Q: What does ML-r2SCAN with HSE06 band edges give for NbGa3 on CdZnTe2(001) (remark: this method failed a lab check)?
A: The electron barrier height is 0.61 eV.

Q: What does ML-r2SCAN with HSE06 band edges give for HfRh on GaN(10-10) (remark: this method failed a lab check)?
A: The electron barrier height is 0.65 eV.

Q: What does ML-r2SCAN with HSE06 band edges give for N-terminated diamond (100) contacted by Hf2Au (remark: this method failed a lab check)?
A: The electron barrier height is 3.49 eV.

Task: estimate the ML-r2SCAN with HSE06 band edges result for GaN (10-10) contacted by Er3Si5 (remark: this method failed a lab check; 4f levels left out).
Answer: electron barrier height 0.66 eV

Q: What does ML-r2SCAN with HSE06 band edges give for Si (100) contacted by HfNi2Ga, with Sb segregated at the interface (remark: this method failed a lab check)?
A: The electron barrier height is 0.32 eV.

Q: What does ML-r2SCAN with HSE06 band edges give for InP (110) contacted by LaTe (remark: this method failed a lab check)?
A: The electron barrier height is 0.23 eV.

Task: estimate the ML-r2SCAN with HSE06 band edges result for GaAs (110) contacted by AuSn (remark: this method failed a lab check).
Answer: electron barrier height 0.80 eV

Task: estimate the ML-r2SCAN with HSE06 band edges result for diamond (100) contacted by Lu3Si5 (remark: this method failed a lab check).
Answer: electron barrier height 4.35 eV

Q: What does ML-r2SCAN with HSE06 band edges give for InGaAs2 (001) contacted by ScIn3 (remark: this method failed a lab check)?
A: The electron barrier height is -0.40 eV.

Q: What does ML-r2SCAN with HSE06 band edges give for AlN (10-10) contacted by YRh2 (remark: this method failed a lab check)?
A: The electron barrier height is 3.04 eV.

Task: estimate the ML-r2SCAN with HSE06 band edges result for GdSi on ZnO(10-10) (remark: this method failed a lab check; 4f levels left out).
Answer: electron barrier height -0.30 eV

Task: estimate the ML-r2SCAN with HSE06 band edges result for ErAs on diamond(001) (remark: this method failed a lab check; 4f levels left out).
Answer: electron barrier height 4.33 eV

Task: estimate the ML-r2SCAN with HSE06 band edges result for GaSb (110) contacted by ZrNi2Ga (remark: this method failed a lab check).
Answer: electron barrier height 0.21 eV

Task: estimate the ML-r2SCAN with HSE06 band edges result for TaPd3 on InP(001) (remark: this method failed a lab check).
Answer: electron barrier height 0.40 eV

Q: What does ML-r2SCAN with HSE06 band edges give for BeTe (001) contacted by Hf5Ga3 (remark: this method failed a lab check)?
A: The electron barrier height is 1.71 eV.

Task: estimate the ML-r2SCAN with HSE06 band edges result for AlN (0001) contacted by CrB (remark: this method failed a lab check).
Answer: electron barrier height 2.72 eV

Task: estimate the ML-r2SCAN with HSE06 band edges result for GaP (100) contacted by NbIr (remark: this method failed a lab check).
Answer: electron barrier height 1.05 eV

Task: estimate the ML-r2SCAN with HSE06 band edges result for LaPd5 on GaN(000-1) (remark: this method failed a lab check).
Answer: electron barrier height 2.05 eV

Q: What does ML-r2SCAN with HSE06 band edges give for H-terminated diamond (100) contacted by IrSi (remark: this method failed a lab check)?
A: The electron barrier height is 4.91 eV.

Q: What does ML-r2SCAN with HSE06 band edges give for GaN (000-1) contacted by NiBi2 (remark: this method failed a lab check)?
A: The electron barrier height is 1.66 eV.

Q: What does ML-r2SCAN with HSE06 band edges give for AlN (0001) contacted by Rh2P (remark: this method failed a lab check)?
A: The electron barrier height is 2.23 eV.

Task: estimate the ML-r2SCAN with HSE06 band edges result for F-terminated diamond (100) contacted by Fe2P (remark: this method failed a lab check).
Answer: electron barrier height 1.55 eV

Task: estimate the ML-r2SCAN with HSE06 band edges result for InP (100) contacted by Co2Si (remark: this method failed a lab check).
Answer: electron barrier height 0.37 eV

Task: estimate the ML-r2SCAN with HSE06 band edges result for CdS (000-1) contacted by Mg2La (remark: this method failed a lab check).
Answer: electron barrier height -0.11 eV